Machine-learning estimates, not calculations

With ML-r2SCAN+rVV10, we obtain for the tetragonal TaMoN(001)/rhombohedral RbLaSe2(10-14) interface (remark: this method failed a lab check: work of separation) a work per unit area to separate the interface into two free surfaces of 0.86 J m⁻².

With ML-r2SCAN+rVV10, we obtain for the orthorhombic Pt2Ge3(001)/orthorhombic IrGe(001) interface a work per unit area to separate the interface into two free surfaces of 3.24 J m⁻².

Calculations on the body-centered cubic sodium(100)/tetragonal ditungsten boride (101) interface with ML-r2SCAN+rVV10 yield a work per unit area to separate the interface into two free surfaces of 1.4 J m⁻².

With ML-r2SCAN+rVV10, we obtain for the cubic BaNbO3(100)/NaCl-type indium monotelluride (100) interface a work per unit area to separate the interface into two free surfaces of 1.27 J m⁻².

Calculations on the hexagonal zirconium(10-10)/hexagonal Hf3Al3C5(0001) interface with ML-r2SCAN+rVV10 yield a work per unit area to separate the interface into two free surfaces of 3.5 J m⁻².

Calculations on Cmcm CrB(010) on Pm-3m TbZn(110) with ML-r2SCAN+rVV10 yield a work per unit area to separate the interface into two free surfaces of 3.86 J m⁻².

Calculations on the tetragonal niobium tetratelluride (100)/rhombohedral SrZrN2(10-14) interface with ML-r2SCAN+rVV10 (remark: this method failed a lab check: work of separation) yield a work per unit area to separate the interface into two free surfaces of 0.81 J m⁻².

With ML-r2SCAN+rVV10, we obtain for the orthorhombic Ir2Si(001)/rhombohedral indium monoselenide (0001) interface (remark: this method failed a lab check: work of separation) a work per unit area to separate the interface into two free surfaces of 0.71 J m⁻².